Estimated by a model fitted to DFT

hafnon, HfSiO4, Fe in interstitial configuration in the +2 charge state
functional: surrogate r2SCAN
migration enthalpy: 0.55 eV

HfZrO4 (Pc), +3 state of P atom at an interstitial site, ordered ferroelectric
functional: ML-HSE06
long-range migration barrier: 1.55 eV

SiC (P63mc), Cu(i) in charge state +2, 4H
functional: surrogate r2SCAN
diffusion barrier: 1.73 eV

YF3, Te in interstitial configuration [-2], orthorhombic
functional: estimated r2SCAN
migration barrier: 1.07 eV

tetragonal SrTiO3, O-site As with an adjacent O vacancy carrying total charge +1
functional: estimated r2SCAN
long-range migration barrier: 1.47 eV

ZrO2, As interstitial in the +3 charge state, monoclinic
functional: estimated r2SCAN
rate-limiting migration barrier: 3.05 eV

GeO2 (P3121), Fe(i) in the 0 charge state, α-quartz
functional: ML-estimated r2SCAN
migration barrier: 0.47 eV

CaF2 (Fm-3m), interstitial Br atoms [-1], fluorite-type
functional: surrogate HSE06
migration barrier: 0.89 eV